Values estimated by a neural network (not calculations).

| compound | space group | theory | predicted smallest direct band-gap energy E$_{g}$,dir [eV] |
|---|---|---|---|
| monoclinic YAl$_{2}$Pt$_{3}$Sb$_{3}$Te | Cc | ML-r2SCAN | 0.6 |